{"compound": "Si0.63B0.37O1.004N0.541 glass", "method": "ML-r2SCAN with HSE06's shift", "remark": "a learned potential made the glass; this method failed a lab check", "estimated Tauc optical gap [eV]": 5.37}
{"compound": "amorphous Zr78Nb15Al7 oxide", "method": "ML-r2SCAN with HSE06's shift", "remark": "a learned potential made the glass; this method failed a lab check", "estimated Tauc optical gap [eV]": 4.52}
{"compound": "70.8TiO2–25SiO2–4.2La2O3 glass (mol%)", "method": "ML-r2SCAN with HSE06's shift", "remark": "a learned potential made the glass; this method failed a lab check", "estimated Tauc optical gap [eV]": 4.23}
{"compound": "43.9La2O3–35.5Ta2O5–7.5Y2O3–13.1HfO2 glass (mol%)", "method": "ML-r2SCAN with HSE06's shift", "remark": "a learned potential made the glass; this method failed a lab check", "estimated Tauc optical gap [eV]": 5.13}
{"compound": "Si0.62B0.38O1.25N0.373 glass", "method": "ML-r2SCAN with HSE06's shift", "remark": "a learned potential made the glass; this method failed a lab check", "estimated Tauc optical gap [eV]": 5.66}
{"compound": "amorphous Ti60Hf32Si8 oxide", "method": "ML-r2SCAN with HSE06's shift", "remark": "a learned potential made the glass; this method failed a lab check", "estimated Tauc optical gap [eV]": 4.17}
{"compound": "In24Ge35Te41 glass", "method": "ML-r2SCAN with HSE06's shift", "remark": "a learned potential made the glass; this method failed a lab check", "estimated Tauc optical gap [eV]": 0.28}
{"compound": "amorphous Ga15Hf12Se73", "method": "ML-r2SCAN with HSE06's shift", "remark": "a learned potential made the glass; this method failed a lab check", "estimated Tauc optical gap [eV]": 1.57}
{"compound": "Si0.57Mg0.43O0.737N0.556 glass", "method": "ML-r2SCAN with HSE06's shift", "remark": "a learned potential made the glass; this method failed a lab check", "estimated Tauc optical gap [eV]": 4.91}
{"compound": "58ZrO2–33HfO2–9CaO glass (mol%)", "method": "ML-r2SCAN with HSE06's shift", "remark": "a learned potential made the glass; this method failed a lab check", "estimated Tauc optical gap [eV]": 5.21}
{"compound": "Al0.37Si0.28La0.2B0.15O0.688N0.635 glass", "method": "ML-r2SCAN with HSE06's shift", "remark": "a learned potential made the glass; this method failed a lab check", "estimated Tauc optical gap [eV]": 4.51}
{"compound": "45.3ZrO2–38.4SrO–16.3Na2O glass (mol%)", "method": "ML-r2SCAN with HSE06's shift", "remark": "a learned potential made the glass; this method failed a lab check", "estimated Tauc optical gap [eV]": 4.96}
{"compound": "67Al2O3–33Na2O glass (mol%)", "method": "ML-r2SCAN with HSE06's shift", "remark": "a learned potential made the glass; this method failed a lab check", "estimated Tauc optical gap [eV]": 5.02}
{"compound": "Si0.81Y0.14Ge0.05O0.663N0.844 glass", "method": "ML-r2SCAN with HSE06's shift", "remark": "a learned potential made the glass; this method failed a lab check", "estimated Tauc optical gap [eV]": 4.60}
{"compound": "Ge24Te72Se4 glass", "method": "ML-r2SCAN with HSE06's shift", "remark": "a learned potential made the glass; this method failed a lab check", "estimated Tauc optical gap [eV]": 0.62}
{"compound": "amorphous Y65Ge16Sc14Si5 oxide", "method": "ML-r2SCAN with HSE06's shift", "remark": "a learned potential made the glass; this method failed a lab check", "estimated Tauc optical gap [eV]": 5.30}